Machine-learning estimates, not calculations

ZrO2 [P21/c], migration of interstitial platinum, monoclinic, charge +1 by ML-r2SCAN => long-range migration barrier 2.88 eV
HfO2 [P21/c], interstitial Ba diffusion, monoclinic, charge +2 by ML-predicted r2SCAN => migration enthalpy 2.21 eV